Estimated by a model fitted to DFT

| crystal | symmetry | case | theory | result |
|---|---|---|---|---|
| SiC | P63mc | Zr migration by the vacancy mechanism, 4H, on Si's site, paired with a vacancy of Si, charge 0 | ML-r2SCAN | activation energy for migration 5.19 eV |
| GeO2 | - | P atom at an interstitial site carrying total charge -1, rutile | surrogate r2SCAN | rate-limiting migration barrier 1.55 eV |
| Al2O3 | R-3c | O-site Br with an adjacent O vacancy with charge +1, corundum | ML-HSE06 | migration barrier 4.73 eV |